Estimates, from a fitted model

For each compound: ML-estimated formation enthalpy [eV/atom]; ML-estimated Debye temperature [kelvins]; ML-estimated thermal conductivity κ [W/(m K)]
Cr1.64Ga0.36O3, -2.4 661 7.9
Mn2Zn, -0.08 401 20
S5Si, -0.41 217 3.0
Sr(AsO3)2, -2.1 492 7.3
AgKO7Pr4, -3.0 335 1.2
Ag9O5Tl (R-3c, No. 167), -0.23 158 0.76
Co5Sn3, -0.08 348 12
Nd5O12Tb3, -3.8 377 2.5